{"formula": "Tl3Pb2PaSe6", "sg": "C2/m", "xc": "ML-r2SCAN+rVV10", "ΔE(VB1–VB2) [eV]": 0.266}